Estimated by a model fitted to DFT

Compound  Method  Work of interfacial separation [J m-2]
NdAlO3(10-14) (R-3c) grown on SiGe(110) (F-43m)  ML-predicted r²SCAN+rVV10  1.6